# Values estimated by a neural network (not simulated directly)

Q: What does ML-r2SCAN give for Se in the Co matrix (T = 650 K)?
A: The free energy of solute segregation to grain boundaries is -0.78 eV.

Q: What does ML-r2SCAN give for Zr in Ni at 400 K?
A: The free energy of solute segregation to grain boundaries is -1.16 eV.

Q: What does ML-r2SCAN give for F in Ti at 550 K?
A: The free energy of solute segregation to grain boundaries is -0.18 eV.

Task: estimate the ML-r2SCAN result for Sn in the W matrix (T = 650 K).
Answer: free energy of solute segregation to grain boundaries -1.54 eV

Task: estimate the ML-r2SCAN result for Y in Ag at 750 K.
Answer: free energy of solute segregation to grain boundaries -0.38 eV

Task: estimate the ML-r2SCAN result for Au in the Cu matrix (T = 550 K).
Answer: free energy of solute segregation to grain boundaries -0.33 eV

Task: estimate the ML-r2SCAN result for Ca in hcp Co at 750 K.
Answer: free energy of solute segregation to grain boundaries -1.35 eV

Q: What does ML-r2SCAN give for Sc in Ni at 550 K?
A: The free energy of solute segregation to grain boundaries is -0.95 eV.

Task: estimate the ML-r2SCAN result for N in the Ti matrix (T = 600 K).
Answer: free energy of solute segregation to grain boundaries -0.06 eV

Task: estimate the ML-r2SCAN result for Pb in the Rh matrix (T = 500 K).
Answer: free energy of solute segregation to grain boundaries -0.89 eV

Task: estimate the ML-r2SCAN result for In in the Al matrix (T = 400 K).
Answer: free energy of solute segregation to grain boundaries -0.52 eV

Q: What does ML-r2SCAN give for Ca in Co at 550 K?
A: The free energy of solute segregation to grain boundaries is -1.50 eV.

Task: estimate the ML-r2SCAN result for Tl in the Ni matrix (T = 600 K).
Answer: free energy of solute segregation to grain boundaries -0.98 eV

Task: estimate the ML-r2SCAN result for Se in the Ir matrix (T = 900 K).
Answer: free energy of solute segregation to grain boundaries -1.34 eV

Q: What does ML-r2SCAN give for Ga in the Cu matrix (T = 650 K)?
A: The free energy of solute segregation to grain boundaries is -0.23 eV.

Task: estimate the ML-r2SCAN result for Ge in the Ni matrix (T = 800 K).
Answer: free energy of solute segregation to grain boundaries -0.36 eV